amorphous Ti72Ge22B6 oxide
functional: ML-r2SCAN with HSE06's shift
remark: a learned potential made the glass; this method failed a lab check
predicted E_Tauc: 4.16 eV

67.5HfO2-29.8Al2O3-2.6Nb2O5 glass (mol%)
functional: ML-r2SCAN with HSE06's shift
remark: a learned potential made the glass; this method failed a lab check
predicted E_Tauc: 4.74 eV

59.4SiO2-26.3CaO-11.4B2O3-2.9Al2O3 glass (mol%)
functional: ML-r2SCAN with HSE06's shift
remark: a learned potential made the glass; this method failed a lab check
predicted E_Tauc: 6.86 eV

87WO3-13B2O3 glass (mol%)
functional: ML-r2SCAN with HSE06's shift
remark: a learned potential made the glass; this method failed a lab check
predicted E_Tauc: 4.02 eV

amorphous Ga70Mg21La9 oxide
functional: ML-r2SCAN with HSE06's shift
remark: a learned potential made the glass; this method failed a lab check
predicted E_Tauc: 3.89 eV

68.4ZnO-17.6GeO2-10.4WO3-3.6Ga2O3 glass (mol%)
functional: ML-r2SCAN with HSE06's shift
remark: a learned potential made the glass; this method failed a lab check
predicted E_Tauc: 3.44 eV

amorphous Al63Ge37 oxynitride with 34% N
functional: ML-r2SCAN with HSE06's shift
remark: a learned potential made the glass; this method failed a lab check
predicted E_Tauc: 4.01 eV

Sr0.59Si0.41O0.349N0.708 glass
functional: ML-r2SCAN with HSE06's shift
remark: a learned potential made the glass; this method failed a lab check
predicted E_Tauc: 3.25 eV

P0.94Y0.06O1.323N0.744 glass
functional: ML-r2SCAN with HSE06's shift
remark: a learned potential made the glass; this method failed a lab check
predicted E_Tauc: 5.50 eV

amorphous Sb15Ge4Te81
functional: ML-r2SCAN with HSE06's shift
remark: a learned potential made the glass; this method failed a lab check
predicted E_Tauc: 0.49 eV

Si29Ge9Te62 glass
functional: ML-r2SCAN with HSE06's shift
remark: a learned potential made the glass; this method failed a lab check
predicted E_Tauc: 1.03 eV

amorphous Hf72Ba28 oxide
functional: ML-r2SCAN with HSE06's shift
remark: a learned potential made the glass; this method failed a lab check
predicted E_Tauc: 5.47 eV

amorphous As11S62Te27
functional: ML-r2SCAN with HSE06's shift
remark: a learned potential made the glass; this method failed a lab check
predicted E_Tauc: 1.11 eV

Mg0.78Ba0.17Y0.05O0.315N0.473 glass
functional: ML-r2SCAN with HSE06's shift
remark: a learned potential made the glass; this method failed a lab check
predicted E_Tauc: 2.43 eV

Si45Se52S3 glass
functional: ML-r2SCAN with HSE06's shift
remark: a learned potential made the glass; this method failed a lab check
predicted E_Tauc: 2.21 eV

Nb0.92Mg0.08O1.731N0.433 glass
functional: ML-r2SCAN with HSE06's shift
remark: a learned potential made the glass; this method failed a lab check
predicted E_Tauc: 3.43 eV